Predictions of a model fitted to DFT for materials that may not exist (not calculations)

formula, symmetry, system, method, remark, result
CaMn7Nb7B29, P6/mmm, -, ML-r2SCAN, -, elastic shear modulus 199 GPa
Ra2SiSe4, No. 62, -, ML-HSE06, -, estimated electronic band gap 3.17 eV
CHCuN7, No. 19, -, ML-r²SCAN+rVV10, -, average electron effective mass 11.0 m_e
cubic Laves phase PrMg2(111) deposited on tetragonal AlGaAs2(100) [zincblende (110)], -, -, ML-r²SCAN+rVV10 with HSE06 band edges, this method failed a lab check; 4f levels left out, electron barrier height 0.81 eV
lisitsynite (KSi2BO6), -, -, ML-r2SCAN, -, static dielectric constant 5.79
"melt-quenched amorphous Y2O3-In2O3-Al2O3-SiO2 (22.7 mol% In2O3, 18.2 mol% SiO2 and 10 mol% Al2O3, balance Y2O3)", -, -, ML-r²SCAN+rVV10, a learned potential made the glass, formation energy -3.19 eV per atom
amorphous Hf61N25Si14 oxide, -, -, ML-r²SCAN with HSE06's shift, a learned potential made the glass; this method failed a lab check, estimated Eg (Tauc) 4.42 eV
neodymium oxysulphide, No. 164, -, ML-r2SCAN, -, r2SCAN electronic dielectric constant 4.83
Fm-3m ThN(100) on I4/mmm Pr2O2Te(101), -, -, ML-r²SCAN+rVV10 with HSE06 band edges, this method failed a lab check; 4f levels left out, electron barrier height 0.27 eV
Hg3Sn3Sr6As10, No. 4, Sn vacancy (V_{Sn}), ML-r²SCAN with HSE06 band edges, further charges may be stable, acceptor ionization energy (0/-1) 0.63 eV
BaBeBF7, No. 4, -, ML-r2SCAN, -, high-frequency dielectric constant 2.01
amorphous As30Te54Se16, -, -, ML-HSE06, a learned potential made the glass, estimated Eg (without band tails) 1.42 eV
"melt-quenched amorphous SiO2-MgO-Al2O3 (43.7 mol% MgO and 9.3 mol% Al2O3, balance SiO2)", -, -, ML-r2SCAN, a learned potential made the glass, formation energy -2.96 eV per atom
"interface of K0.5Ag0.5Ta0.5Sb0.5O3 with calcium zirconate, strained to La0.5Bi0.5In0.5Y0.5O3 (001)", -, -, an ML model of a dielectric-dependent hybrid with spin–orbit coupling, this method failed a lab check, VBO (K0.5Ag0.5Ta0.5Sb0.5O3 relative to CaZrO3) 0.33 eV
Ag4Zr3Li2Fr6Se12, No. 2, -, ML-r²SCAN+rVV10, -, mh 2.42 m_e
Cd2Cs3Cl7, No. 139, -, ML-r²SCAN+rVV10, -, average electron effective mass 0.47 m_e
V2B3/diamond(001) contact, -, -, ML-r²SCAN with HSE06 band edges, this method failed a lab check, electron barrier height 4.22 eV
orthorhombic zinc orthostannate (011) [spinel (111)] covered by monoclinic PbTi3O7(100), -, -, ML-r²SCAN+rVV10, this method failed a lab check, work of separation 1.43 J m-2
CsPS3, No. 55, -, "ML-r²SCAN+rVV10, quasi-harmonic to first order", -, r²SCAN orientation-averaged coefficient of linear thermal expansion at 300 K 30.7 ppm/°C
amorphous P16Mg25Te27Se32, -, -, ML-r²SCAN+rVV10, a learned potential made the glass, density (d) 4.24 g/cc
zinc(II) fluoride, No. 141, "F diffusion via vacancies, ion charge: -1, path: the easiest", ML-r²SCAN on a learned potential's paths, -, activation energy for migration 0.33 eV
hexagonal holmium(10-10) deposited on defect chalcopyrite zinc indium selenide (100), -, -, ML-r²SCAN+rVV10 with HSE06 band edges, this method failed a lab check; 4f levels left out, electron barrier height 0.19 eV
SrTlZnTaO6, P21, -, ML-HSEsol, -, estimated electronic band gap 3.48 eV
dicesium plutonyl tetrachloride, No. 12, -, ML-r²SCAN+rVV10, without LO-TO splitting, highest optical phonon frequency at Γ 991 cm⁻¹
Zr3Au/c-BN(110) contact, -, -, ML-r2SCAN, -, interfacial energy 2.52 J m-2
CdHgSeS, No. 160, -, ML-r²SCAN+rVV10, -, average electron effective mass 0.058 m_e
LaIr2/O-terminated diamond(001) contact, -, -, ML-r²SCAN with HSE06 band edges, this method failed a lab check, electron barrier height 3.93 eV
Sc6Al17SbO36, No. 1, -, ML-HSE06, -, estimated electronic band gap 4.35 eV
Zn2TeS, I-42d, "(102) surface, from the bulk band edges", ML-r²SCAN+rVV10, -, IP 5.74 eV
Sr2La4Sb3O2, I4/mmm, -, ML-r²SCAN+rVV10, -, enthalpy of formation -2.02 eV per atom
"P-4m2 Ga2AsP(100) [zincblende (110)] on P-3m1 Pr2O3(01-11), fit 3", -, -, ML-r²SCAN+rVV10 with HSE06 band edges, 4f levels left out, VBO (Ga2AsP relative to Pr2O3) 2.61 eV
amorphous Si68Ta23B9 oxynitride with 50% N, -, -, ML-r²SCAN+rVV10, a learned potential made the glass, modulus of elasticity 136 GPa